Task: estimate the ML-DD-RSH-CAM with spin-orbit coupling result for GaAgP2S6 [R-3m].
Answer: predicted band gap 2.4 eV

Q: What does ML-DFT-HSE06 give for Co5Tl7Mg2F21 [F222]?
A: The predicted band gap is 3.7 eV.

Q: What does ML-HSEsol give for NpInBa2S6 [P21/c]?
A: The predicted band gap is 1.5 eV.

Q: What does ML-DFT-HSE06 give for ordered ZnSe0.75S0.25 [P63mc]?
A: The predicted band gap is 2.6 eV.